Rough figures, taken from calculations and perturbed at random

formula, space group, system, functional, (0/-1) defect level above the top of the valence band [eV]
ZrHfO4, Pc, "nearest-neighbor Mg_Hf–Ta_Hf pair, an ordered alloy", approximate hybrid DFT (HSE06), 0.4